Estimated by a model fitted to DFT

Formula; Theory; Remark; Work of separation [J/m^2]
Y3TaO7(110) on top of Rb2S3(110); ML-estimated r2SCAN+rVV10; -; 0.87
Ni3N(0001) on top of CdAs2(100); ML-estimated r2SCAN+rVV10; this method failed a lab check: work of separation; 2.39